Estimates, from a fitted model

Columns: ML-estimated volume per atom [Å³/atom]; ML-estimated formation enthalpy [eV/atom]
uranium potassium nitride (UKN) (Cmcm, orthorhombic): 22.6 -0.77
ThSi4Ni3O12: 11.13 -2.73